Surrogate-model predictions

crystal, theory, remark, result
ZrO2(110) (polar orthorhombic hafnia structure) with a Rh(001) overlayer, ML-estimated r2SCAN+rVV10, this method failed a lab check: a work of adhesion's change between two substrates, interfacial cleavage energy 1.82 J/m^2
Fm-3m Th(111) on P42/mnm MgF2(110), ML-estimated r2SCAN+rVV10, this method failed a lab check: work of separation, work of separation (WoS) 0.92 J/m^2
P4/mbm Ta3B2(100) on P63/mmc Be(0001), ML-estimated r2SCAN+rVV10, -, work of separation (WoS) 4.31 J/m^2
I4/mmm NbPd3(112) on Fd-3m ZrW2(111), ML-estimated r2SCAN+rVV10, -, work of separation (WoS) 4.73 J/m^2
hexagonal NiSb(10-11)/tetragonal GeO2(110) junction, ML-estimated r2SCAN+rVV10, this method failed a lab check: work of separation, work of separation (WoS) 1.14 J/m^2
P-6m2 MoP(10-11) on P63/mmc MoS2(0001), ML-estimated r2SCAN+rVV10, this method failed a lab check: work of separation, work of separation (WoS) 0.98 J/m^2
GaSe(0001) [P63/mmc]/cubic TbNiSb(100) junction, ML-estimated r2SCAN+rVV10, -, work of separation (WoS) 0.61 J/m^2
orthorhombic CaAg(001)/cubic NbRh3(111) junction, ML-estimated r2SCAN+rVV10, -, work of separation (WoS) 2.72 J/m^2
Pm-3m TmMg(110) on I4/mcm Hf2Si(101), ML-estimated r2SCAN+rVV10, -, work of separation (WoS) 2.66 J/m^2
I4/mcm CuAl2(101) on Pnnm Bi2O2S(110), ML-estimated r2SCAN+rVV10, this method failed a lab check: work of separation, work of separation (WoS) 0.96 J/m^2
Si-terminated Mo3Si(110) (A15 type) with a Ga(010) overlayer, ML-estimated r2SCAN+rVV10, "this method has passed no lab check, and failed one on pairs that react", interfacial cleavage energy 2.02 J/m^2
I4/mmm In(101) on P4/mmm Sr2Nb5O9(001), ML-estimated r2SCAN+rVV10, -, work of separation (WoS) 0.91 J/m^2
hexagonal Be(0001)/tetragonal Gd2BiO2(101) junction, ML-estimated r2SCAN+rVV10, -, work of separation (WoS) 1.42 J/m^2
monoclinic Nb6C5(021)/orthorhombic PbO(100) junction, ML-estimated r2SCAN+rVV10, this method failed a lab check: work of separation, work of separation (WoS) 0.97 J/m^2
cubic LuMg(100)/cubic LaCd(100) junction, ML-estimated r2SCAN+rVV10, -, work of separation (WoS) 2.07 J/m^2
Pm-3m BaNbO3(111) on Fm-3m Pb(100), ML-estimated r2SCAN+rVV10, -, work of separation (WoS) 1.58 J/m^2
orthorhombic NbB(111)/cubic C(111) junction, ML-estimated r2SCAN+rVV10, this method failed a lab check: work of separation, work of separation (WoS) 5.68 J/m^2
tetragonal Ni2B(101)/cubic ZrO2(111) junction, ML-estimated r2SCAN+rVV10, this method failed a lab check: work of separation, work of separation (WoS) 1.51 J/m^2
orthorhombic PdSi(111)/orthorhombic AlInN2(010) [wurtzite (10-10)] junction, ML-estimated r2SCAN+rVV10, this method failed a lab check: work of separation, work of separation (WoS) 2.62 J/m^2
ZnTiO3(0001) (ilmenite type) with a La(111) overlayer, ML-estimated r2SCAN+rVV10, this method failed a lab check: a work of adhesion's change between two substrates, interfacial cleavage energy 2.21 J/m^2
hexagonal Cd(0001)/hexagonal LaGa2(0001) junction, ML-estimated r2SCAN+rVV10, -, work of separation (WoS) 1.75 J/m^2
hexagonal Zr5Al3C(10-10)/hexagonal InGaO3(0001) junction, ML-estimated r2SCAN+rVV10, this method failed a lab check: work of separation, work of separation (WoS) 3.06 J/m^2
Co(0001) on SiC(10−10) (4H structure), ML-estimated r2SCAN+rVV10, this method failed its lab check, interfacial cleavage energy 3.33 J/m^2
cubic Cu(100)/hexagonal Cr2AlC(10-10) junction, ML-estimated r2SCAN+rVV10, -, work of separation (WoS) 2.41 J/m^2
cubic TiRu(110)/orthorhombic Fe3C(010) junction, ML-estimated r2SCAN+rVV10, -, work of separation (WoS) 4.35 J/m^2
hexagonal AlB2(0001)/tetragonal CoPt(001) junction, ML-estimated r2SCAN+rVV10, -, work of separation (WoS) 5.19 J/m^2
cubic Pt(111)/cubic YAg(111) junction, ML-estimated r2SCAN+rVV10, -, work of separation (WoS) 4.76 J/m^2
monoclinic GdTaO4(001)/orthorhombic SrH2(100) junction, ML-estimated r2SCAN+rVV10, -, work of separation (WoS) 1.4 J/m^2
Pm-3n V3Si(100) on P3221 SiO2(01-11), ML-estimated r2SCAN+rVV10, this method failed a lab check: work of separation, work of separation (WoS) 2.35 J/m^2
Ca-terminated CaTiO3(010) (orthorhombic perovskite type) with a Pd(111) overlayer, ML-estimated r2SCAN+rVV10, this method failed a lab check: a work of adhesion's change between two substrates, interfacial cleavage energy 1.2 J/m^2
cubic HoRh(110)/cubic Co2MnSi(110) junction, ML-estimated r2SCAN+rVV10, -, work of separation (WoS) 3.25 J/m^2
P4/mmm CuAu(110) on P6/mmm YSi2(11-20), ML-estimated r2SCAN+rVV10, -, work of separation (WoS) 2.23 J/m^2